Surrogate-model predictions for real and hypothetical materials (not calculations).

We ran ML-DFT-r2SCAN on orthorhombic BiLa<sub>2</sub>Sn<sub>3</sub>Zn<sub>4</sub> (#38) and found that its plasma energy ħω_p is 3.67 eV.
We ran ML-DFT-r2SCAN on palladium dissolved at low concentration in fcc metallic silver and found that its enthalpy of dissolution of the solute from its elemental form is -0.22 eV.
When MgBeC4O2 (I4mm) is calculated with ML-DFT-r2SCAN, the formation energy per atom is -0.99 eV atom⁻¹.
When the crystalline Nb<sub>3</sub>Al/a-ZrO<sub>2</sub> interface is calculated with ML-DFT-r2SCAN (remark: a learned potential made the glass; this method failed a lab check), the effective work function of the metal on the dielectric is 3.71 eV.
When triclinic CsK<sub>2</sub>O<sub>5</sub>Pu (#1) is calculated with ML-r²SCAN+U, the estimated VBM–CBM gap is 2.16 eV.
When orthorhombic Ba<sub>4</sub>BiS<sub>12</sub>SbTa<sub>2</sub> (#30) is calculated with ML-DFT-HSE06, the estimated VBM–CBM gap is 1.62 eV.
When tetragonal N<sub>2</sub>OSr<sub>3</sub>Zn (#123) is calculated with ML-DFT-r2SCAN, the m<sub>e</sub>* is 1.02 m_0.
When In0.1875Ga0.8125P/In0.1875Al0.4375Ga0.375P on Ge(001) is calculated with ML-HSE06 + SOC (remark: this method failed a lab check), the CBO (In<sub>0.1875</sub>Al<sub>0.4375</sub>Ga<sub>0.375</sub>P relative to In<sub>0.1875</sub>Ga<sub>0.8125</sub>P) is -0.14 eV.